| Crystal | Functional | Remark | Work of interfacial separation [J m⁻²] |
|---|---|---|---|
| film of BaTiO3(210) (P4mm) on SrSe(100) (Fm-3m) | ML-r2SCAN+rVV10 | this method failed a lab check | 0.93 |
| film of PaIr3(100) (Pm-3m) on PbTiO3(100) (Pm-3m) | ML-r2SCAN+rVV10 | this method failed a lab check | 3.16 |
| film of LaSn3(100) (Pm-3m) on GaN(10-10) (P63mc) | ML-r2SCAN+rVV10 | this method failed a lab check | 1.78 |
| Pnma SrSnO3(010) on Fd-3m Ge(110), fit 2 | ML-r2SCAN+rVV10 | this method failed a lab check | 1.39 |
| film of W(110) (Im-3m) on CdS(100) (F-43m) | ML-r2SCAN+rVV10 | this method failed a lab check | 2.80 |
| film of PdTe(10-10) (P63/mmc) on Si(110) (Fd-3m) | ML-r2SCAN+rVV10 | this method failed a lab check | 1.80 |
| F-43m YNiSb(110) on Pnma GeS(100) | ML-r2SCAN+rVV10 | this method failed a lab check | 1.10 |
| film of TcP3(100) (Pnma) on CuI(110) (F-43m) | ML-r2SCAN+rVV10 | this method failed a lab check | 0.74 |
| film of CuI(110) (F-43m) on PtO2(010) (Pnnm) | ML-r2SCAN+rVV10 | this method failed a lab check | 1.19 |
| film of GaSb(110) (F-43m) on BeTe(110) (F-43m) | ML-r2SCAN+rVV10 | this method failed a lab check | 0.73 |
| film of In(101) (I4/mmm) on MnAs(10-11) (P63/mmc), coincidence cell 2 | ML-r2SCAN+rVV10 | this method failed a lab check | 1.48 |
| film of CaAgAs(0001) (P-62m) on CdSe(10-10) (P63mc) | ML-r2SCAN+rVV10 | this method failed a lab check | 1.02 |
| film of TaRu(111) (P4/mmm) on CuInSe2(110) (I-42d) | ML-r2SCAN+rVV10 | this method failed a lab check | 2.68 |
| film of ZnO(10-10) (P63mc) on CaB2O4(101) (Pbcn) | ML-r2SCAN+rVV10 | this method failed a lab check | 1.00 |
| Fm-3m NaBr(110) on P21/c Ba2TiO4(10-1) | ML-r2SCAN+rVV10 | this method failed a lab check | 0.78 |
| film of CaGeN2(110) (I-42d) on Rb2S3(110) (Cmc21) | ML-r2SCAN+rVV10 | this method failed a lab check | 0.51 |
| film of KLaS2(10-14) (R-3m) on SrTiO3(110) (Pm-3m) | ML-r2SCAN+rVV10 | this method failed a lab check | 0.68 |
| P-3m1 Pr2O3(0001) on P-3m1 TiS2(0001) | ML-r2SCAN+rVV10 | this method failed a lab check | 0.42 |
| Pnma Fe3C(110) on Fm-3m ScN(100) | ML-r2SCAN+rVV10 | this method failed a lab check | 2.29 |
| film of TaB2(10-12) (P6/mmm) on Zn2SnO4(001) (Imma) [spinel (100)] | ML-r2SCAN+rVV10 | this method failed a lab check | 2.95 |
| film of LiBr(100) (Fm-3m) on AgIn5Se8(001) (P-42m) | ML-r2SCAN+rVV10 | this method failed a lab check | 0.29 |
| film of Ni2Si(001) (Pnma) on Cu(100) (Fm-3m), coincidence cell 3 | ML-r2SCAN+rVV10 | this method failed a lab check | 3.48 |
| film of Pt2Te3(0001) (R-3m) on NbIr(100) (P4/mmm) | ML-r2SCAN+rVV10 | this method failed a lab check | 2.28 |
| Pbcn W2C(101) on P63/mmc CuScO2(10-10) | ML-r2SCAN+rVV10 | this method failed a lab check | 2.24 |
| film of Hf3Ge2(111) (P4/mbm) on Pb(0001) (P63/mmc) | ML-r2SCAN+rVV10 | this method failed a lab check | 1.99 |
| film of Pd7Se2(001) (P21/c) on CuInSe2(101) (I-42d) | ML-r2SCAN+rVV10 | this method failed a lab check | 1.48 |
| film of HfS2(0001) (P-3m1) on AlPO4(10-10) (P3121) | ML-r2SCAN+rVV10 | this method failed a lab check | 0.21 |
| Fm-3m TiC(100) on P63/mmc InSe(0001) | ML-r2SCAN+rVV10 | this method failed a lab check | 0.37 |
| film of Zr(10-11) (P63/mmc) on Y3Al5O12(110) (Ia-3d) | ML-r2SCAN+rVV10 | this method failed a lab check | 2.63 |
| film of Pd2Ge(10-10) (P-62m) on WS2(0001) (P63/mmc) | ML-r2SCAN+rVV10 | this method failed a lab check | 0.77 |
| film of V3Sn(100) (Pm-3n) on BiScO3(010) (Cc), coincidence cell 2 | ML-r2SCAN+rVV10 | this method failed a lab check | 3.10 |
| I41/amd In2S3(001) on R-3m RbSmS2(10-14) | ML-r2SCAN+rVV10 | this method failed a lab check | 0.80 |